Surrogate-model predictions

{"compound": "β-silicon nitride", "system": "substitutional Br on the N site complexed with substitutional Te on the N site (Br_N–Te_N)", "method": "ML-predicted HSE06", "binding energy (positive if they attract) (Br_N(0) + Te_N(+1) → Br_N–Te_N(+1)) [eV]": 0.32}
{"compound": "w-aluminum nitride", "system": "substitutional As on the N site complexed with H at an interstitial site (As_N–Hᵢ)", "method": "estimated HSE06", "binding energy (positive if they attract) (between neutral defects) [eV]": 0.44}
{"compound": "anatase (titanium dioxide)", "system": "O vacancy complexed with Na at an interstitial site (V_O–Naᵢ)", "method": "ML-HSE06", "binding energy (positive if they attract) (v_O(+2) + Na_i(+1) → v_O–Na_i(+3)) [eV]": -0.14}
{"compound": "wurtzite GaN", "space_group": "P63mc", "system": "Mg on Ga's site next to interstitial Ni", "method": "ML-predicted HSE06", "binding energy (positive if they attract) (between neutral defects) [eV]": 2.64}